Task: estimate the ML-r2SCAN meta-GGA result for Te and Cd on each other's sites in Cd8TeS7 (F-43m) (charge: 0).
Answer: swap energy ΔE_swap for two nearby atoms 4.12 eV